Estimated by a model fitted to DFT

surrogate HSE predicts that the Te–Zr complex (Te_O–Zr_Hf) in monoclinic hafnium dioxide (space group P21/c) has a binding energy (positive if they attract) (between neutral defects) of 0.16 eV.

estimated HSE gives the Cd–Mn complex (Cd_Ga–Mn_i) in monoclinic gallia a binding energy (positive if they attract) (between neutral defects) of 3.33 eV.

ML-predicted HSE gives the Na–Ta complex (Na_Si–Ta_Si) in sinoite (disilicon dinitride oxide) a binding energy (positive if they attract) (between neutral defects) of 4.66 eV.

ML-HSE gives the Si–Be complex (Si_O–Be_i) in ceria (cerium(IV) oxide) (space group Fm-3m) (remark: shallow levels aren't counted) a transition level below conduction band (+4/+2) of 1.64 eV.

surrogate r²SCAN gives Mo migration by the vacancy mechanism in Ge (space group Fd-3m) (diamond-cubic, on Ge's site, paired with a vacancy of Ge, charge +3) a migration barrier of 1.45 eV.

surrogate HSE gives the O–Sr complex (O_Hf–Sr_Zr) in ordered Hf0.5Zr0.5O2 (space group Pc) (ordered alloy phase) (remark: shallow levels aren't counted) a transition level above valence band (-3/-4) of 3.54 eV.

surrogate HSE gives Mn migration by the interstitial mechanism in GeO2 (space group P3121) (α-quartz, charge +1) a migration barrier of 0.31 eV.

estimated HSE predicts that the Ga–Cu complex (Ga_Be–Cu_i) in wurtzite beryllium monoxide (space group P63mc) has a binding energy (positive if they attract) (Ga_Be(-1) + Cu_i(-1) → Ga_Be–Cu_i(-2)) of 1.32 eV.

ML-predicted HSE gives the W–K complex (W_Ga–K_i) in gallium mononitride a binding energy (positive if they attract) (W_Ga(0) + K_i(+1) + e⁻ → W_Ga–K_i(0)) of 0.51 eV.

ML-estimated HSE predicts that As on O's site next to Ga on Si's site in alpha-quartz SiO2 (space group P3221) has a binding energy (positive if they attract) (As_O(+2) + Ga_Si(0) → As_O–Ga_Si(+2)) of 4.32 eV.

ML-r²SCAN predicts that C migration by the interstitial mechanism in MgO (space group Fm-3m) (rock-salt, charge -2) has a migration barrier of 2.09 eV.

ML-r²SCAN gives migration of the Co interstitial in carborundum (space group F-43m) (3C, triply positive) a migration barrier of 3.4 eV.

ML-predicted HSE predicts that the In–Y complex (In_Sn–Y_Sn) in rutile tin(IV) oxide has a binding energy (positive if they attract) (In_Sn(-1) + Y_Sn(-1) → In_Sn–Y_Sn(-2)) of -0.38 eV.

ML-HSE gives the B–Cu complex (B_C–Cu_C) in cubic diamond (carbon) (remark: shallow levels aren't counted) a transition level above valence band (-1/-2) of 3.29 eV.

ML-estimated r²SCAN gives migration of the Se interstitial in zirconium oxide (space group P21/c) (monoclinic, net charge +4) a migration barrier of 2.61 eV.

surrogate HSE predicts that the C–N complex (C_i–N_i) in rutile titanium(IV) oxide (space group P42/mnm) has a binding energy (positive if they attract) (C_i(+4) + N_i(+1) → C_i–N_i(+5)) of 0.51 eV.